Estimated by a model fitted to DFT

| compound | space group | case | theory | result |
|---|---|---|---|---|
| Al2O3 | C2/m | Ba_Al–V_Al pair carrying total charge -4, θ-phase | ML-estimated r2SCAN | hopping barrier for long-range diffusion 2.98 eV |
| tetragonal ZrO2 | - | 0 state of Pt in interstitial configuration | ML-predicted r2SCAN | diffusion barrier 1.5 eV |
| ZnTe | F-43m | Ru(i)(0), zinc-blende | ML-estimated r2SCAN | energy barrier for diffusion (excluding formation) 0.86 eV |
| ZrN | Fm-3m | B_Zr + V_Zr complex, rock-salt | surrogate r2SCAN | energy barrier for diffusion (excluding formation) 2.86 eV |
| AlAs | - | Br interstitial in the +1 charge state, zinc-blende | ML-estimated HSE06 | energy barrier for diffusion (excluding formation) 1.27 eV |
| Y2O3 | - | Te_int [+2], bixbyite | ML-r2SCAN | diffusion barrier 1.37 eV |
| In2O3 | - | +3 state of mobile interstitial W, bixbyite | surrogate HSE06 | diffusion barrier 1.81 eV |
| wurtzite BeO | - | Hf_int with charge +4 | estimated HSE06 | hopping barrier for long-range diffusion 2.59 eV |
| GeO2 | - | Fe_i with charge +2, rutile | ML-r2SCAN | diffusion barrier 1.12 eV |
| LiTaO3 | - | Ca_int^+2, rhombohedral | surrogate HSE06 | migration barrier 1.85 eV |
| 4H-SiC | - | +3 state of interstitial Ti atoms | estimated r2SCAN | migration barrier 2.49 eV |
| MgO | - | +1 state of substitutional Cl on the O sublattice diffusing with a O vacancy, rock-salt | ML-estimated r2SCAN | migration barrier 4.62 eV |
| Si | Fd-3m | Cd migration by the vacancy mechanism, diamond-cubic, on Si's site, paired with a vacancy of Si, charge +2 | estimated r2SCAN | long-range migration barrier 1.72 eV |
| HfZrO4 | Pc | interstitial S diffusion, ordered ferroelectric, charge 0 | estimated r2SCAN | long-range migration barrier 0.95 eV |
| zinc-blende BAs | - | Ca_B with a neighbouring V_B with charge +2 | estimated r2SCAN | migration barrier 3.45 eV |
| HfO2 | P21/c | -3 state of As_Hf + V_Hf complex, monoclinic | surrogate r2SCAN | kinetic barrier to long-range diffusion 3.64 eV |